Output of a DFT surrogate for possibly hypothetical materials (not first-principles results)

ML-r2SCAN+rVV10 gives copper(I) fluoride (CuF) in P21/m, No. 11 a largest gap in the phonon spectrum of 15 cm^-1.

ML-r2SCAN predicts that HfMg3 in P63/mmc has a largest gap in the phonon spectrum of 12 cm^-1.

ML-r2SCAN+U predicts that CoO4Ta in I41md, No. 109 has a largest gap in the phonon spectrum of 42 cm^-1.

ML-r2SCAN predicts that Ba7Fe7Mo2S39Sm14V in C2, No. 5 has a largest gap in the phonon spectrum of 21 cm^-1.

ML-r2SCAN predicts that C5Hf3Mn14Sn3Ti3 in Amm2, No. 38 has a largest gap in the phonon spectrum of 146 cm^-1.

ML-r2SCAN gives NbRu in Pm-3m, No. 221 a largest gap in the phonon spectrum of 0 cm^-1.

ML-r2SCAN+rVV10 gives As6Ba5Cd3S4 in Cccm, No. 66 a largest gap in the phonon spectrum of 22 cm^-1.

ML-r2SCAN+U predicts that Rb2Fe2F7 in P1 has a largest gap in the phonon spectrum of 23 cm^-1.